Calculated results with some random noise added

According to approximate HSE06, a defect pair of Si-site B and Si-site Ge in 4H-SiC has a binding energy (positive if they attract) (between neutral defects) of 0.16 eV.
At the approximate HSE06 level, a defect pair of Zn-site Cu and a missing O atom in ZnO shows a binding energy (positive if they attract) (between neutral defects) of -0.04 eV.
At the approximate HSE06 level, a defect pair of In-site Ga and In-site Hf in cubic In2O3 shows a binding energy (positive if they attract) (Fermi level at the conduction band's bottom) of 0.16 eV.
According to approximate HSE06, Sc on Al's site next to Ti on Al's site in wurtzite AlN (P63mc) has a binding energy (positive if they attract) (between neutral defects) of 0.14 eV.
At the approximate HSE06 level, a defect pair of O-site F and Sn-site Y in alpha-SnO (remark: F_O–Y_Sn(+2) has rearranged away from the named sites) shows a binding energy (positive if they attract) (F_O(+1) + Y_Sn(+1) → F_O–Y_Sn(+2)) of 0.2 eV.
At the approximate HSE06 level, a defect pair of Hf-site Zr and H at an interstitial site in polar orthorhombic HfO2 (Pca21) shows a binding energy (positive if they attract) (Zr_Hf(0) + H_i(+1) → Zr_Hf–H_i(+1)) of -0.32 eV.
At the approximate HSE06 level, a defect pair of F at an interstitial site and F at an interstitial site in Si shows a binding energy (positive if they attract) (Fermi level at the valence band's top) of -0.41 eV.
At the approximate HSE06 level, a defect pair of Ga-site Ca and Ga-site Ti in β-Ga2O3 shows a binding energy (positive if they attract) (Ca_Ga(0) + Ti_Ga(+1) → Ca_Ga–Ti_Ga(+1)) of 0.04 eV.
According to approximate HSE06, a defect pair of As-site C and As-site C in cubic BAs has a binding energy (positive if they attract) (C_As(-1) + C_As(-1) + 2 h⁺ → C_As–C_As(0)) of -0.07 eV.
According to approximate HSE06, Al on Zr's site next to Y on Hf's site in HfZrO4 (Pc) (an ordered alloy) has a binding energy (positive if they attract) (Al_Zr(-1) + Y_Hf(-1) → Al_Zr–Y_Hf(-2)) of 0.05 eV.
According to approximate HSE06, O on P's site next to S on P's site in zinc-blende InP (F-43m) (remark: the host may rearrange around O_P–S_P(0)) has a binding energy (positive if they attract) (between neutral defects) of 0.77 eV.
At the approximate HSE06 level, a defect pair of Ga-site Cd and Ga-site Sn in GaN shows a binding energy (positive if they attract) (Fermi level at the conduction band's bottom) of 0.61 eV.